Surrogate-model predictions for known or invented materials:

Calculations on Cr2BiLaO6 (Pnma) with ML-HSE yield an estimated minimum vertical gap between the valence and conduction bands of 3.7 eV.